Estimates, from a fitted model

For each compound: ML-estimated thermal conductivity κ [W m⁻¹ K⁻¹]; ML-estimated energy of formation [eV per atom]; ML-estimated volume per atom V₀ [Å^3]; ML-estimated incompressibility [GPa]
KSbTe2: 0.80 -0.56 35.5 24.1
Cd3InP3: 2.60 -0.23 23.6 60
CNbTl: 16.3 -0.20 16.42 118
iron iodide (FeI3): 1.11 -0.30 35.6 12.8
BaCaO6Ru2: 2.46 -2.06 12.44 159
Ca0.9Mg0.1CO3: 2.43 -2.50 11.62 76
lutetium ruthenium oxide (LuRuO4) (I41/amd): 4.17 -2.28 11.68 176
sodium titanium oxide (Na2TiO3): 2.85 -2.68 13.04 65
barium hafnium sulfide (Ba3Hf2S7): 0.96 -2.14 26.3 69
Ag3K2P3S7: 0.78 -0.56 23.0 25.4
Hf0.63Y0.37O1.926: 2.77 -3.88 12.42 174
Be4Ge3S5Se2Te3: 2.54 -0.62 22.2 41.9
RbMgBi intermetallic: 2.57 -0.56 35.2 22.8
In0.97Sc0.03VO4: 6.4 -2.22 13.38 101
GeNa8S6: 1.60 -1.21 22.4 29.8
europium calcium oxide (Eu0.89Ca0.11O): 2.06 -3.17 16.95 104